These notes report only estimates from a machine-learned model of what the named methods would give, not calculations or measurements. Some random noise has been added.

The segregation energy that ML-estimated r2SCAN assigns to Sb on the Si sublattice at the buried interface of ZrGe (FeB type)-covered SiGe(001) (remark: an idealized interface) is -1.82 eV.
Estimated energy of segregation (dopant at the optimal interface site minus dopant in the semiconductor) for the Co interstitial placed at the V3Sn-on-Si(111) interface (remark: an idealized interface) (ML-estimated r2SCAN): -2.3 eV.
The predicted interface segregation energy (lowest-energy interface site minus semiconductor bulk site) for a substitutional N atom at the Pd/Si(110) interface (remark: an idealized interface), using ML-estimated r2SCAN, is about -2.7 eV.
With exchange and correlation described by ML-estimated r2SCAN, the interface segregation energy (referenced to the dopant inside the semiconductor, negative if the best interface site attracts it) for an interface between PtGe2 and Si(001) containing the Sc interstitial (remark: an idealized interface) is about -3.5 eV.
The ML-estimated r2SCAN functional places the interface segregation energy (lowest-energy interface site minus semiconductor bulk site) for the PtSi (MnP type)/SiGe(110) heterointerface hosting Te on the Si sublattice (remark: an idealized interface) at -1.9 eV.
For In on a host lattice site at an interface site in the ZrSi2/Si(110) stack (remark: an idealized interface), the ML-estimated r2SCAN dopant segregation energy (positive if the dopant prefers the semiconductor interior to every interface site) is -1.7 eV.
If you need the interface segregation energy (lowest-energy interface site minus semiconductor bulk site) for substitutional Bi placed at the MoN-on-Si(001) interface (remark: an idealized interface), ML-estimated r2SCAN gives -0.7 eV.
If ML-estimated r2SCAN is used for the Zn_i defect placed at the Hf5Si3-on-Ge(001) interface (remark: an idealized interface), the resulting segregation energy is -2.3 eV.
The predicted solute segregation energy (energy with the dopant at its preferred interface site less that with it in the semiconductor) for N at an interstitial site at the interface of Si(001) with an overlayer of amorphous Mg0.8Al0.2O1.1 (remark: an idealized interface; a learned potential made the glass), using ML-estimated r2SCAN, is -0.8 eV.
